Rough figures, taken from calculations and perturbed at random

approximate HSE06 run on HfO2 (Pca21), N on O's site next to a vacancy of O (remark: the host may rearrange around N_O–v_O(+7); N_O–v_O(+7) may not be converged; the host may rearrange around N_O(+7); N_O(+7) may not be converged; a level of N_O–v_O may be missing) finished: binding energy (Fermi level at the host's own trapped hole's level) = -1.29 eV